Estimates, from a fitted model

For each compound: ML-estimated index of refraction; ML-estimated volume per atom [Å³]; ML-estimated Debye temperature [kelvin]; ML-estimated formation enthalpy [eV/atom]; ML-estimated incompressibility [GPa]
F₁₂SnSrXe₃ = 1.51 18.99 175 -1.7 18.1
TlIn₀.₇₅Sn₀.₂₅S₂ = 2.80 25.6 169 -0.58 28.7
Mn₂PtF₆ = 1.60 13.24 305 -2.4 88
KGaSi3O8 = 1.55 14.16 459 -2.9 56
C₀.₃Pd₀.₇F₄ = 1.69 13.10 237 -1.5 18.6
AsPH₄O₃ = 1.66 11.71 265 -1.1 15.0
CuIrF₆ = 2.05 12.46 219 -1.6 31.8
NaSc(SeS₄)₂ = 2.36 24.3 219 -0.65 19.6